ML-RPBE predicts that a (112) slab of AuFe₂Si in P4₂/mmc has an energy of hydrogen adsorption with the revised Perdew–Burke–Ernzerhof (RPBE) functional of -0.33 eV.
ML-HSE06 hybrid DFT gives MnCa₂NaO₅ in Immm a predicted energy gap of 1.29 eV.
ML-r2SCAN+rVV10 gives Pb4(CO3)Br6·H2O in P21/m a predicted energy gap of 3.37 eV.
ML-r2SCAN+rVV10 predicts that tetragonal BaZrN₂(001) covered by trigonal Ta₂C(01-11) (remark: this method failed a lab check) has an ideal work of separation (W_sep) of 1.25 J/m^2.
ML-r2SCAN meta-GGA predicts that a (111) slab of SnGa₄O₄ in Pa-3 has an ionisation energy of 5.66 eV.
ML-r2SCAN meta-GGA gives the (0001) surface of MgScGa2B3 in P-3m1 a work function Φ of 4.43 eV.
ML-r2SCAN meta-GGA predicts that a-HfO₂ with an In₃Cu overlayer (remark: a learned potential made the glass; this method failed a lab check) has a WF_eff of 4.03 eV.
ML-r2SCAN+U and HSE06 predicts that Ni₃BiLi₂O₈ in R-3 has an ε_∞ of 5.66.
ML-r2SCAN+rVV10 gives Ti₁₅CrN₈ in Imm2 a formation energy from the elements of -1.42 eV atom⁻¹.
ML-r2SCAN+rVV10 predicts that NpIn₂RbCl₆ in R3 has a hole effective mass of 30.0 m_0.
ML-r2SCAN meta-GGA predicts that TiBe₄SiNi₂ in Fm-3m has a plasma energy of 3.42 eV.
ML-r2SCAN+rVV10 with HSE06 band edges predicts that a K interstitial (Kᵢ) in NpLa₃K₄S₈ in R-3m (at the defect's most favorable μ limit) (remark: further charges may be stable) has a defect formation energy E^f for a mid-gap Fermi level of 0.83 eV.